Learned estimates of DFT results for materials that may not exist (not first-principles results).

According to ML-r2SCAN with HSE06 band edges, Ti5Si3 deposited on H-terminated diamond (111) (remark: this method failed a lab check) has an n-type Schottky barrier of 4.83 eV.

According to ML-r2SCAN+rVV10, tetragonal Mo5Si3 (100) on a cubic ZrN (100) substrate (remark: this method failed a lab check) has an interface separation energy of 2.79 J m⁻².